These calculated values have been blurred a little, so none is exact

crystal  symmetry  system  theory  remark  (+1/0) charge transition level above the VBM [eV]
monoclinic HfO2  P21/c  Sn on Hf's site next to Sr on Hf's site  approximate hybrid DFT (HSE06)  the host may rearrange around Sn_Hf–Sr_Hf(+1); a lower state of Sn_Hf–Sr_Hf(+1) may be missing; the host may rearrange around Sn_Hf–Sr_Hf(0)  0.44